Machine-learning estimates, not calculations

With ML-estimated HSE, we obtain for the F–Nb complex (F_O–Nb_Ge) in rutile GeO2 (P4_2/mnm, tetragonal) a binding energy (positive if they attract) (F_O(+1) + Nb_Ge(+1) + 2 e⁻ → F_O–Nb_Ge(0)) of -0.2 eV.
Calculations on the Sb–Cr complex (Sb_Si–Cr_i) in 3C-SiC (F-43m, cubic) with ML-estimated HSE yield a binding energy (positive if they attract) (Sb_Si(+1) + Cr_i(0) → Sb_Si–Cr_i(+1)) of 0.13 eV.
Calculations on the Fe–Na complex (Fe_Al–Na_Al) in α-Al2O3 with surrogate HSE yield a binding energy (positive if they attract) (Fe_Al(+1) + Na_Al(0) → Fe_Al–Na_Al(+1)) of 0.94 eV.
Calculations on the P–Fe complex (P_Si–Fe_i) in sinoite (Si2N2O) with surrogate HSE yield a binding energy (positive if they attract) (P_Si(-1) + Fe_i(0) → P_Si–Fe_i(-1)) of 1.43 eV.
Calculations on Li on Zr's site next to a vacancy of O in monoclinic ZrO2 (P21/c) with surrogate HSE yield a binding energy (positive if they attract) (Li_Zr(-1) + v_O(+2) → Li_Zr–v_O(+1)) of 1.56 eV.
With ML-predicted r²SCAN, we obtain for Cd interstitial migration in bixbyite Sc2O3 (Ia-3, cubic) (q = +2) a migration barrier of 1.32 eV.
With ML-HSE, we obtain for the P–Si complex (P_B–Si_N) in h-BN (remark: shallow levels aren't counted) a transition level above valence band (+1/0) of 4.15 eV.
Calculations on the Li–Sb complex (Li_Zr–Sb_Hf) in HfZrO4 (Pc, monoclinic) (an ordered alloy) with ML-HSE yield a binding energy (positive if they attract) (Li_Zr(-3) + Sb_Hf(-1) → Li_Zr–Sb_Hf(-4)) of -0.08 eV.
Calculations on Br migration by the interstitial mechanism in CdTe (F-43m) (zinc-blende, charge -1) with ML-HSE yield a migration barrier of 0.86 eV.
With surrogate HSE, we obtain for Li substituting for Zn next to vanadium in an interstitial position in zinc-blende ZnS (F-43m, cubic) a binding energy (positive if they attract) (Li_Zn(-1) + vanadium_i(+2) → Li_Zn–vanadium_i(+1)) of 1.28 eV.
With ML-estimated HSE, we obtain for the Pd–vacancy complex (Pd_Ge–V_Ge) in zinc-blende SiGe (an ordered alloy) a binding energy (positive if they attract) (Pd_Ge(0) + v_Ge(0) → Pd_Ge–v_Ge(0)) of 1.04 eV.
With estimated HSE, we obtain for La on Y's site next to interstitial C in cubic Y2O3 (Ia-3) a binding energy (positive if they attract) (La_Y(0) + C_i(0) → La_Y–C_i(0)) of 0.23 eV.
Calculations on the Si–Cr complex (Si_In–Cr_i) in c-In2O3 with surrogate HSE yield a binding energy (positive if they attract) (Si_In(+1) + Cr_i(+3) → Si_In–Cr_i(+4)) of -0.17 eV.
With ML-estimated HSE, we obtain for Fe on Si's site next to Sc on Hf's site in HfSiO4 (I41/amd) a binding energy (positive if they attract) (between neutral defects) of 1.28 eV.
Calculations on Sb interstitial migration in zinc-blende ZnTe (F-43m, cubic) (q = +2) with surrogate r²SCAN yield a migration barrier of 0.91 eV.
With estimated HSE, we obtain for Li on Cu's site next to a vacancy of Cu in Cu2O (Pn-3m) a binding energy (positive if they attract) (Li_Cu(0) + v_Cu(0) → Li_Cu–v_Cu(0)) of 0.19 eV.
With ML-estimated HSE, we obtain for the Cd–Lu complex (Cd_Al–Lu_Al) in wurtzite AlN a binding energy (positive if they attract) (Cd_Al(0) + Lu_Al(0) → Cd_Al–Lu_Al(0)) of 0.08 eV.
With ML-predicted HSE, we obtain for the Be–S complex (Be_Hf–S_O) in baddeleyite-type HfO2 (remark: shallow levels aren't counted) a transition level above valence band (+2/0) of 2.52 eV.
Calculations on Se on Si's site next to interstitial H in diamond cubic Si (Fd-3m) with surrogate HSE yield a binding energy (positive if they attract) (Se_Si(0) + H_i(+1) → Se_Si–H_i(+1)) of 1.77 eV.
With ML-HSE, we obtain for diffusion of the Re_Ti-V_Ti complex in rutile TiO2 (P4_2/mnm, tetragonal) (q = -1) a migration barrier of 2.5 eV.
With ML-predicted r²SCAN, we obtain for Hf interstitial migration in bulk 2H-WSe2 (P6_3/mmc, hexagonal) (q = +2) a migration barrier of 1.7 eV.
With surrogate HSE, we obtain for the O–Re complex (O_N–Re_Ga) in hexagonal GaN a binding energy (positive if they attract) (between neutral defects) of 1.11 eV.
With surrogate HSE, we obtain for the Zn–Zn complex (Zn_Ge–Zn_Ge) in diamond-cubic Ge (remark: shallow levels aren't counted) a transition level above valence band (-1/-2) of 0.15 eV.
Calculations on the Be–Mo complex (Be_Ga–Mo_Ga) in monoclinic Ga2O3 with surrogate HSE yield a binding energy (positive if they attract) (Be_Ga(-1) + Mo_Ga(+2) → Be_Ga–Mo_Ga(+1)) of 0.97 eV.